Estimated by a model fitted to DFT

{"formula": "monoclinic HfO2", "sg": "P2_1/c, monoclinic", "case": "defect pair of a La dopant on a Hf site and a Re dopant on a Hf site (LaHf–ReHf)", "xc": "estimated HSE", "pair binding energy for neutral defects (positive = bound) [eV]": 3.4}